ML-r²SCAN predicts that the (0 0 1) surface plane of Ba3Ca2C2N6 (space group #15) (from the bulk band edges) has an ionisation energy of 1.98 eV.

ML-r2SCAN+rVV10 gives monolayer PtS2 on Ti(11-20) an unrelaxed interfacial cleavage energy of 6.97 J/m².